Estimated by a model fitted to DFT

1. gallium(III) nitride (GaN), N-vacancy-assisted migration of N-site Te, q=-2: estimated DFT (r2SCAN) migration barrier 4.56 eV
2. titania (TiO2) in #141, Sb_{i} diffusion, anatase, q=+3: estimated DFT (r2SCAN) migration barrier 1.49 eV
3. zirconium oxide (ZrO2) in #14, Fe_{i} diffusion, monoclinic, q=+2: estimated DFT (r2SCAN) migration barrier 3.22 eV
4. NiSi2 in Fm-3m, Sc migration by the vacancy mechanism, fluorite-type, on Si's site, paired with a vacancy of Si: ML-predicted DFT (r2SCAN) migration barrier 1.95 eV
5. AlAs in F-43m, He migration by the interstitial mechanism, zinc-blende, charge 0: ML-estimated DFT (r2SCAN) migration barrier 0.82 eV
6. yttrium oxide fluoride (YOF) in #166, Hf_{i} diffusion, rhombohedral, q=+4: surrogate hybrid DFT (HSE06) migration barrier 2.49 eV
7. SiC in P63mc, Ru migration by the interstitial mechanism, 4H, charge +1: ML-estimated DFT (r2SCAN) migration barrier 2.29 eV
8. aluminium oxide (Al2O3) in #12, Bi_{i} diffusion, θ-phase, q=+5: estimated DFT (r2SCAN) migration barrier 2.54 eV
9. zinc(II) oxide (ZnO), interstitial vanadium diffusion, q=+4: surrogate hybrid DFT (HSE06) migration barrier 1.45 eV
10. CaF2 in Fm-3m, N migration by the interstitial mechanism, fluorite-type, charge -3: ML-estimated DFT (r2SCAN) migration barrier 1.4 eV
11. ordered Si0.5Ge0.5 in #216, Al_{i} diffusion, ordered zinc-blende, q=-1: ML-estimated hybrid DFT (HSE06) migration barrier 1.15 eV
12. cadmium(II) telluride (CdTe), Ti_{i} diffusion, q=+3: ML-predicted hybrid DFT (HSE06) migration barrier 1.23 eV
13. GaSb in F-43m, Cu migration by the vacancy mechanism, zinc-blende, on Ga's site, paired with a vacancy of Ga, charge +1: ML-estimated DFT (r2SCAN) migration barrier 1.27 eV
14. zinc(II) selenide (ZnSe), Sb_{i} diffusion, q=+1: ML-estimated DFT (r2SCAN) migration barrier 0.64 eV
15. GeO2 in P42/mnm, Pd migration by the interstitial mechanism, rutile, charge 0: ML-predicted hybrid DFT (HSE06) migration barrier 0.41 eV
16. tungsten(IV) selenide (WSe2) in #194, Cu_{i} diffusion, bulk 2H, q=0: ML-predicted hybrid DFT (HSE06) migration barrier 0.72 eV
17. gallium(III) phosphide (GaP), Ga-vacancy-assisted migration of Ga-site C, q=-2: ML-estimated DFT (r2SCAN) migration barrier 2.84 eV
18. indium sesquioxide (In2O3) in #206, O-vacancy-assisted migration of O-site C, bixbyite, q=0: surrogate DFT (r2SCAN) migration barrier 1.93 eV
19. zinc telluride (ZnTe), I_{i} diffusion, q=+1: surrogate DFT (r2SCAN) migration barrier 0.78 eV
20. yttrium trifluoride (YF3) in #62, Ca_{i} diffusion, orthorhombic, q=+2: ML-predicted DFT (r2SCAN) migration barrier 1.57 eV
21. aluminium nitride (AlN), Cr_{i} diffusion, q=+2: surrogate hybrid DFT (HSE06) migration barrier 2.36 eV
22. magnesia (MgO), P_{i} diffusion, q=+5: ML-predicted hybrid DFT (HSE06) migration barrier 3.38 eV
23. lithium metatantalate (LiTaO3) in #161, Ge_{i} diffusion, rhombohedral, q=+2: ML-estimated DFT (r2SCAN) migration barrier 1.34 eV
24. metallic rhodium (Rh), F_{i} diffusion: ML-predicted DFT (r2SCAN) migration barrier 0.72 eV